# Output of a DFT surrogate for real and hypothetical materials (not calculations)

According to ML-HSE06, monoclinic InCu2O4 (space group C2/c, no. 15) has a predicted band gap of 1.7 eV.